Machine-learning estimates, not calculations

At the surrogate r2SCAN+rVV10 level, Pmmn RuB2(001) on Im-3m Ta(100) shows an ideal work of separation of 4.53 J m-2.
According to surrogate r2SCAN+rVV10, antifluorite-structured Na$_2$O(110) covered by K(110) (remark: this method failed a lab check: a work of adhesion's change between two substrates) has an ideal work of separation of 0.46 J m-2.
According to surrogate r2SCAN+rVV10, Pd$_{20}$Te$_7$(11$\bar{2}$0)/ZrS(001) has an ideal work of separation of 1.03 J m-2.
According to surrogate r2SCAN+rVV10, YB$_2$(10$\bar{1}$1)/MoP$_2$(010) has an ideal work of separation of 2.52 J m-2.
At the surrogate r2SCAN+rVV10 level, K$_2$PdCl$_4$(001)/ZnO$_2$H$_2$(001) shows an ideal work of separation of 0.47 J m-2.
According to surrogate r2SCAN+rVV10, P21/m MoTe2(001) on P21/m V2O5(001) (remark: this method failed a lab check: work of separation) has an ideal work of separation of 0.33 J m-2.
According to surrogate r2SCAN+rVV10, Nb$_2$AlC(0001)/ZrNi$_3$(0001) has an ideal work of separation of 4.88 J m-2.
At the surrogate r2SCAN+rVV10 level, VB$_2$(10$\bar{1}$2)/WB(001) shows an ideal work of separation of 4.71 J m-2.
According to surrogate r2SCAN+rVV10, LaPt$_2$(111)/Mo$_5$Si$_3$(110) has an ideal work of separation of 3.06 J m-2.
At the surrogate r2SCAN+rVV10 level, Hf-terminated aluminium diboride-structured HfB$_2$(0001) covered by Re(0001) (remark: this method has passed no lab check, and failed one on pairs that react) shows an ideal work of separation of 5.25 J m-2.
According to surrogate r2SCAN+rVV10, Ti(10$\bar{1}$1)/VB$_2$(10$\bar{1}$1) has an ideal work of separation of 4.96 J m-2.
According to surrogate r2SCAN+rVV10, scheelite-structured BaWO$_4$(101) covered by Al(001) (remark: this method failed a lab check: a work of adhesion's change between two substrates) has an ideal work of separation of 0.57 J m-2.